Surrogate-model predictions

Compound  Space group  System  Functional  Remark  Result
beta-Ga2O3  -  Sr(Ga)–Al(Ga) center  ML-estimated HSE06  shallow levels aren't counted  charge-state transition level (+/0) referenced to the VBM 0.62 eV
alpha-Al2O3  R-3c  Nb on Al's site next to Sn on Al's site  surrogate HSE06  shallow levels aren't counted  charge-state transition level (-/2-) referenced to the VBM 7.34 eV
Si  -  O(i)–Re(Si) center  ML-predicted HSE06  shallow levels aren't counted  charge-state transition level (+/0) referenced to the VBM 1.04 eV
alpha-quartz SiO2  P3221  Na on Si's site next to interstitial Li  ML-HSE06  shallow levels aren't counted  charge-state transition level (0/-) referenced to the VBM 2.3 eV
2H-MoS2  P6_3/mmc, no. 194  Mn(i)–B(Mo) center  ML-predicted HSE06  shallow levels aren't counted  charge-state transition level (0/-) referenced to the VBM 0.83 eV
hexagonal La2O3  P-3m1  S on O's site next to a vacancy of La  ML-estimated HSE06  shallow levels aren't counted  charge-state transition level (3+/+) referenced to the VBM 2 eV
hafnon (HfSiO4)  -  Mg(Si)–Mg(Hf) center  ML-estimated HSE06  shallow levels aren't counted  charge-state transition level (0/-) referenced to the VBM 1.21 eV
rutile SnO2  P42/mnm  Al on Sn's site next to interstitial Cr  surrogate HSE06  shallow levels aren't counted  charge-state transition level (+/0) referenced to the VBM 2.82 eV
ZrSiO4  I4_1/amd, no. 141  Fe(Si)–B(Zr) center  ML-HSE06  shallow levels aren't counted  charge-state transition level (2-/3-) referenced to the VBM 5.16 eV
zincblende SiC  -  Co(i)–O(C) center  ML-predicted HSE06  shallow levels aren't counted  charge-state transition level (3+/2+) referenced to the VBM 0.73 eV
monoclinic HfO2  P2_1/c, no. 14  Ca(Hf)–Ca(Hf) center  ML-estimated HSE06  shallow levels aren't counted  charge-state transition level (+/0) referenced to the VBM 0.34 eV
2H-WSe2  -  Fe(W)–Ca(W) center  ML-estimated HSE06  shallow levels aren't counted  charge-state transition level (-/2-) referenced to the VBM 0.85 eV
HfZrO4  Pc, no. 7  Va(Hf)–W(Hf) center, ordered arrangement of the alloy atoms  ML-predicted HSE06  shallow levels aren't counted  charge-state transition level (3-/4-) referenced to the VBM 4.29 eV
cubic Y2O3  Ia-3  Se on O's site next to Sn on Y's site  ML-HSE06  shallow levels aren't counted  charge-state transition level (+/-) referenced to the VBM 3.99 eV
monoclinic ZrO2  -  C(i)–W(Zr) center  ML-predicted HSE06  shallow levels aren't counted  charge-state transition level (-/2-) referenced to the VBM 4.29 eV
CuAu-I ordered InGaAs2  -  Mg(Ga)–K(Ga) center, ordered arrangement of the alloy atoms  ML-estimated HSE06  shallow levels aren't counted  charge-state transition level (0/-) referenced to the VBM 0.18 eV
ZnO  -  Cr(i)–N(O) center  ML-HSE06  shallow levels aren't counted  charge-state transition level (3+/2+) referenced to the VBM 0.2 eV
bixbyite In2O3  -  Si(In)–Ca(In) center  estimated HSE06  shallow levels aren't counted  charge-state transition level (2+/+) referenced to the VBM 0.36 eV
MgO  Fm-3m  I on O's site next to I on O's site  ML-HSE06  shallow levels aren't counted  charge-state transition level (0/2-) referenced to the VBM 6.54 eV
GaN  -  I(N)–Al(Ga) center  surrogate HSE06  shallow levels aren't counted  charge-state transition level (2+/0) referenced to the VBM 2.87 eV
zinc-blende SiGe  F-43m  vacancy of Ge next to interstitial Ni, an ordered alloy  ML-HSE06  shallow levels aren't counted  charge-state transition level (0/-) referenced to the VBM 0.34 eV
hexagonal BN  -  H(i)–Se(N) center  surrogate HSE06  shallow levels aren't counted  charge-state transition level (2+/0) referenced to the VBM 1.52 eV
bromellite (BeO)  -  Li(i)–B(Be) center  surrogate HSE06  shallow levels aren't counted  charge-state transition level (3-/4-) referenced to the VBM 9.24 eV
AlN  -  Y(Al)–As(N) center  estimated HSE06  shallow levels aren't counted  charge-state transition level (2+/+) referenced to the VBM 1.02 eV
diamond (C)  -  C(i)–Ga(C) center  ML-HSE06  shallow levels aren't counted  charge-state transition level (+/0) referenced to the VBM 1.58 eV
rutile GeO2  -  Cu(i)–As(Ge) center  ML-estimated HSE06  shallow levels aren't counted  charge-state transition level (3+/2+) referenced to the VBM 1.36 eV